Calculated results with some random noise added

Q: What does approximate HSE06 give for a complex of the Mg_Zr substitutional defect and the F interstitial at nearest-neighbour separation in monoclinic ZrO2 (remark: Mg_Zr–F_i(-1) can rearrange into a lower defect; Mg_Zr–F_i can rearrange into a lower defect; F_i can rearrange into a lower defect)?
A: The charge-conserving binding energy for Mg_Zr(0) + F_i(-1) → Mg_Zr–F_i(-1) is 1.37 eV.

Task: estimate the approximate HSE06 result for C on the S sublattice with Re at a site normally held by Mo as its nearest neighbour in 2H-MoS2 [P63/mmc] (remark: the donor level of Re_Mo is probably too deep).
Answer: binding energy (attraction positive) for C_S(0) + Re_Mo(+1) → C_S–Re_Mo(+1) 0.23 eV

Q: What does approximate HSE06 give for C replacing a Ga atom next to a Sn atom occupying a Ga site in wurtzite GaN?
A: The binding energy (Fermi level at the conduction band's bottom) is 1.43 eV.

Q: What does approximate hybrid DFT (HSE06) give for vanadium replacing Si complexed with F replacing C in 4H-carborundum [No. 186]?
A: The transition level above valence band (+2/0) is 1.45 eV.

Task: estimate the approximate HSE06 result for Al on Hf's site next to Al on Zr's site in HfZrO4 [Pc] (an ordered alloy) (remark: the host may rearrange around Al_Hf–Al_Zr(0)).
Answer: 0/-2 ionization level above the VBM 1.25 eV

Task: estimate the approximate HSE06 result for the first-neighbour pair formed by a single Ge atom replacing La and an extra H atom between lattice sites in hexagonal La2O3 [P-3m1] (remark: the host may rearrange around Ge_La–H_i(0)).
Answer: transition level for +2/0 relative to the VBM 3.59 eV

Task: estimate the approximate HSE06 result for Al substituting for Sc adjacent to N at a site normally held by O in cubic Sc2O3 [Ia-3] (remark: Al_Sc–N_O(+5) can rearrange into a lower defect; the host may rearrange around Al_Sc–N_O(+5)).
Answer: energy of the +5/+4 transition above the valence band top 0.63 eV

Task: estimate the approximate HSE06 result for Ba on Hf's site next to Sc on Hf's site in monoclinic HfO2 [P21/c] (remark: the host may rearrange around Ba_Hf–Sc_Hf(0); the host may rearrange around Ba_Hf(0)).
Answer: binding energy of the neutral pair 1.2 eV